# Machine-learning estimates for real and hypothetical materials

| formula | space group | system | method | remark | result |
|---|---|---|---|---|---|
| InSr3N3 | P6_3/m | strontium antisite on the indium site | ML-HSE | further charges may be stable | (+/0) level relative to the valence band maximum 0.58 eV |
| Ga2PAs (110) surface | I-42d | - | ML-r²SCAN | - | valence band maximum below the vacuum level 5.34 eV |
| orthorhombic strontium pyrotantalate (010) covered by monoclinic niobium pentoxide (100) | - | - | ML-r2SCAN+rVV10 with HSE06 band edges | - | valence band offset of Nb2O5 with respect to Sr2Ta2O7 -0.03 eV |
| Sc3Pt/amorphous hafnium oxide stack | - | - | ML-r²SCAN | a learned potential made the glass | rigid work of separation 3.81 J m-2 |
| tantalum(110) on top of SrO-terminated strontium titanate (001) | - | - | ML-r2SCAN+rVV10 | this method failed a lab check | separation work 1.41 J m-2 |
| NbBi3O7 (001) surface | P-1 | - | ML-r2SCAN+rVV10 | - | valence band maximum below the vacuum level 5.89 eV |
| amorphous tellurium bismuth oxide (Bi/(Te+Bi) = 0.25) | - | - | ML-r2SCAN with HSE06's shift | a learned potential made the glass; this method failed a lab check | predicted optical gap E_opt from Tauc extrapolation 3.57 eV |
| dimolybdenum boride on top of H-terminated diamond(111) | - | - | ML-r2SCAN with HSE06 band edges | this method failed a lab check | barrier height ΦBn 4.56 eV |
| C7H7LiO4 | P2_1/c | nitrogen-on-oxygen substitution | ML-HSE | further charges may be stable | (+/0) level relative to the valence band maximum 0.42 eV |
| tantalum carbide (100)/zirconium trisulfide monolayer junction | - | - | ML-r2SCAN+rVV10 with HSE06 band edges | this method failed a lab check | barrier height ΦBn 0.01 eV |
| amorphous Cu-P (17 at.% P, balance Cu) | - | - | ML-r²SCAN | a learned potential made the glass; the modulus is about 15% above a fully relaxed glass's | E 86 GPa |
| In4Rh3Fe | Im-3m | - | ML-GGA-PBEsol | - | intrinsic resistivity at 300 K 13.5 μΩ·cm |
| InCuPtHf (110) surface | F-43m | - | ML-r²SCAN | - | specific surface energy 1.56 J m-2 |
| zirconium silicon sulfide/zirconium disulfide monolayer junction | - | - | ML-r2SCAN+rVV10 | - | unrelaxed W_sep 0.27 J m-2 |
| SrRuAuSn2 | I-4m2 | - | ML-r²SCAN | - | plasma frequency ωp 3.69 eV |
| amorphous silicon magnesium lanthanum aluminum oxide (Mg/(Si+Mg+La+Al) = 0.32, La/(Si+Mg+La+Al) = 0.2, Al/(Si+Mg+La+Al) = 0.06) | - | - | ML-HSE | a learned potential made the glass | predicted energy gap including band tails 5.57 eV |
| Gd5Si3O12N | P63/m | - | ML-HSE | - | predicted bandgap 3.99 eV |
| Ag2CdTl2MgH6Cl6 | C2/c | - | ML-r2SCAN+rVV10 | - | electron effective mass 0.70 m_0 |
| monoclinic hafnium triselenide (101) covered by cubic ruthenium monosilicide (100), coincidence cell 2 | - | - | ML-r2SCAN+rVV10 with HSE06 band edges | - | valence band offset of RuSi with respect to HfSe3 -0.03 eV |
| Ir3Y2Ge (01-18) surface | R-3m | - | ML-r²SCAN | - | workfunction 3.81 eV |
| amorphous Hf0.8Al0.2O1.9/indium antimonide insulator-semiconductor interface | - | - | ML-r2SCAN with hybrid band edges | a learned potential made the glass; this method failed a lab check | conduction band offset (barrier for electrons) 3.34 eV |
| KGaSi3Ag6Te11 | C2/m | - | ML-r2SCAN+rVV10 | - | hole effective mass 0.66 m_0 |
| cubic calcium titanate (110) covered by cubic germanium telluride (110) | - | - | ML-r2SCAN+rVV10 with HSE06 band edges | - | valence band offset of GeTe with respect to CaTiO3 3.27 eV |
| platinum ditelluride/bismuth oxybromide monolayer junction | - | - | ML-r2SCAN+rVV10 | - | unrelaxed W_sep 0.22 J m-2 |